Machine-learning estimates (not calculations):

Calculations on HgHoY(101) (No. 62) with ML-r²SCAN yield a surface energy of 1.17 J/m².
With ML-r²SCAN, we obtain for MnO3Tm(1-10) (No. 1) a surface energy of 1.29 J/m².
Calculations on Ga3Ru4Sc(321) (No. 229) with ML-GGA-PBEsol yield a surface energy of 2.21 J/m².
Calculations on CuFrSe4Sm2(110) (No. 63) with ML-r²SCAN+rVV10 yield a surface energy of 0.62 J/m².
With ML-r²SCAN, we obtain for FePdSb(331) (No. 216) a surface energy of 0.79 J/m².
Calculations on F9Rh2Sc(20-21) (No. 150) with ML-r²SCAN yield a surface energy of 0.96 J/m².
Calculations on Ag2CdTe4Ti(120) (No. 31) with ML-r²SCAN+rVV10 yield a surface energy of 0.30 J/m².
Calculations on Cu3O4Sr(010) (No. 9) with ML-r²SCAN yield a surface energy of 1.05 J/m².
With ML-r²SCAN, we obtain for the (-121) surface of Mg2Al8In3Pd8 (P1) a surface energy of 1.15 J/m².
With ML-r²SCAN+rVV10, we obtain for PtSiTi(111) (No. 216) a surface energy of 2.20 J/m².
With ML-r²SCAN, we obtain for N3ScTi2(101) (No. 62) a surface energy of 1.57 J/m².
Calculations on CaCd15Mg8S24(010) (No. 1) with ML-r²SCAN yield a surface energy of 0.50 J/m².